Estimates for ideal, clean interfaces

- cubic LaPt2(111) grown on L12 NbIr3(111): ML-estimated r²SCAN+rVV10 work of interfacial separation 3.88 J m⁻²
- hexagonal Hf3Al3C5(0001) grown on tetragonal CoGa3(111): ML-estimated r²SCAN+rVV10 work of interfacial separation 2.51 J m⁻²
- cobalt aluminide (110) in contact with sodium oxide (111) (antifluorite structure): ML-estimated r²SCAN+rVV10 (remark: this method failed a lab check: a work of adhesion's change between two substrates) work of separation (WoS) 0.6 J m⁻²
- P-421c Pd4Se(001) on Fd-3m LaRh2(110): ML-estimated r²SCAN+rVV10 work of interfacial separation 3.9 J m⁻²
- hexagonal AuSn(10-11) grown on monoclinic tantalum triselenide (10-2): ML-estimated r²SCAN+rVV10 work of interfacial separation 0.78 J m⁻²
- cubic magnesium aluminate (100) grown on orthorhombic scandium(III) selenide (001): ML-estimated r²SCAN+rVV10 work of interfacial separation 1.54 J m⁻²
- cubic scandium antimonide (100) grown on tetragonal titanium aluminide (101): ML-estimated r²SCAN+rVV10 work of interfacial separation 2.03 J m⁻²
- monoclinic tantalum diantimonide (20-1) grown on cubic iron(110): ML-estimated r²SCAN+rVV10 work of interfacial separation 2.75 J m⁻²
- orthorhombic copper germanium telluride (121) grown on tetragonal NbPd3(112): ML-estimated r²SCAN+rVV10 work of interfacial separation 2.19 J m⁻²
- tetragonal Cr5B3(112) grown on cubic ruthenium aluminide (111): ML-estimated r²SCAN+rVV10 work of interfacial separation 5.38 J m⁻²
- α-MoGe2(001) grown on hexagonal niobium nitride (10-10): ML-estimated r²SCAN+rVV10 work of interfacial separation 2.52 J m⁻²
- cubic silicon(111) grown on rhombohedral Bi2Te2Se(0001): ML-estimated r²SCAN+rVV10 work of interfacial separation 0.88 J m⁻²
- fcc cobalt(100) grown on cubic Nb3Pt(100): ML-estimated r²SCAN+rVV10 work of interfacial separation 4.27 J m⁻²
- tetragonal iron platinum (101) grown on tetragonal Sr3Ti2O7(001): ML-estimated r²SCAN+rVV10 (remark: this method failed a lab check: work of separation) work of interfacial separation 0.79 J m⁻²
- hexagonal Hf5Si3(0001) grown on fcc actinium(111): ML-estimated r²SCAN+rVV10 work of interfacial separation 2.42 J m⁻²
- L21 Co2FeAl(100) grown on tetragonal trinickel phosphide (100): ML-estimated r²SCAN+rVV10 work of interfacial separation 3.94 J m⁻²